A fitted model's guesses for known or invented materials:

ML-r²SCAN+rVV10 with HSE06 band edges gives monoclinic Y₂Si₂O₇(110) covered by fcc Pd(110) (remark: this method failed a lab check) an electron injection barrier of 2.97 eV.
ML-r²SCAN+rVV10 with HSE06 band edges gives hexagonal ZnO(112̄0) covered by orthorhombic BaPd(010) (remark: this method failed a lab check) an electron injection barrier of -0.13 eV.
ML-r²SCAN+rVV10 with HSE06 band edges predicts that I41/amd YSi2(001) on Fm-3m HfO2(111) (remark: this method failed a lab check) has an electron injection barrier of 1.45 eV.
ML-r²SCAN+rVV10 with HSE06 band edges gives orthorhombic InGaN₂(010) [wurtzite (10-10)] covered by orthorhombic NiSi(001) (remark: this method failed a lab check) an electron injection barrier of -0.12 eV.
ML-r²SCAN+rVV10 with HSE06 band edges predicts that rhombohedral LiCoO₂(0001) covered by hexagonal CrSb(101̄0) (remark: this method failed a lab check) has an electron injection barrier of 2.41 eV.
ML-r²SCAN+rVV10 with HSE06 band edges gives tetragonal Si₃Ge(112) [diamond structure (110)] covered by L21 Co₂FeAl(110) (remark: this method failed a lab check) an electron injection barrier of 0.32 eV.
ML-r²SCAN+rVV10 with HSE06 band edges gives cubic SrN₂O₆(111) covered by α-W(110) (remark: this method failed a lab check) an electron injection barrier of 1.20 eV.
ML-r²SCAN+rVV10 with HSE06 band edges predicts that Fm-3m Al(111) on Pnma GdAlO3(100) (remark: this method failed a lab check; 4f levels left out) has an electron injection barrier of 2.32 eV.
ML-r²SCAN+rVV10 with HSE06 band edges predicts that cubic CaS(100) covered by β-MoTe₂(001) (remark: this method failed a lab check) has an electron injection barrier of 2.53 eV.
ML-r²SCAN+rVV10 with HSE06 band edges gives tetragonal SrCu₂O₂(100) covered by cubic PtAl(111) (remark: this method failed a lab check) an electron injection barrier of 1.48 eV.
ML-r²SCAN+rVV10 with HSE06 band edges gives β-SiB₃(110) covered by α-Al(111) (remark: this method failed a lab check) an electron injection barrier of 0.83 eV.
ML-r²SCAN+rVV10 with HSE06 band edges predicts that rhombohedral KLaS₂(0001) covered by fcc Pt(100), coincidence cell 2 (remark: this method failed a lab check) has an electron injection barrier of 3.04 eV.